Estimates, from a fitted model

# ML-estimated lattice part of the thermal conductivity [W/m·K]; ML-estimated thermal conductivity [W/(m K)]; ML-estimated bulk modulus K [GPa]; ML-estimated Young's modulus [GPa]
Pr0.864Nd0.036Sb12Os4, 1.59, 2.30, 110, 141
ZrCo0.97Ir0.03Sb, 12.8, 15.6, 140, 204
Cu2ZnSb2, 1.93, 32.4, 72, 79
Cu8SbSi2, 1.85, 47.1, 120, 142
Si3Sb2Te7Se2, 0.77, 0.71, 27, 29.9
Nd5Mg4, 2.50, 9.3, 36, 46.9
HgSnAs2, 1.54, 2.86, 60, 62
Ti0.7803Fe1.463SbRu0.0867, 3.94, 4.49, 130, 161
NbIrP2, 13.6, 14.3, 220, 255
ZnSb2S4 (C2/m), 1.15, 1.17, 26, 35.3
SrAlSb, 3.39, 2.79, 42, 64
Ni4Rh4Y, 7.9, 33.7, 180, 218
Pb0.79Sn0.21S (Pnma, No. 62), 0.65, 0.59, 39, 53
Nd0.85Fe4Sb11.52Ga0.48, 1.19, 1.56, 90, 133
MgTi(PdSb)2, 3.20, 2.82, 100, 111
Sr4InAg4Sb5, 0.78, 0.80, 46, 63